Neither calculated nor measured, every value below is a machine-learned model's estimate of what the named method would find. Some random noise has been added.

Our surrogate r²SCAN estimate of the interfacial work of separation for the Pb(111)/rock salt-structured NaCl(001) interface after the addition of 2.4e14 atoms/cm² of Cl (remark: not checked against measurements) is about 0.1 J/m².
The separation energy per unit area (after relaxation, impurity kept on the side that minimizes the energy) for the Pt(001)/sinoite-structured Si2N2O(110) interface after the addition of F at 0.38 monolayer coverage (remark: not checked against measurements), according to surrogate r²SCAN, is 1.0 J/m².
With the surrogate r²SCAN functional, the work of separation after relaxation for an overlayer of Be(0001) on aluminium diboride-structured YB2(10-11) with O at a dose of 1.0e15 cm^-2 at the buried interface (remark: not checked against measurements) works out to 1.31 J/m².
If surrogate r²SCAN is used for the Pt(111)/SiO2(001) (α-cristobalite type) stack with B at a coverage of 0.70 ML between the layers (remark: not checked against measurements), the resulting interfacial work of separation is about 2.44 J/m².
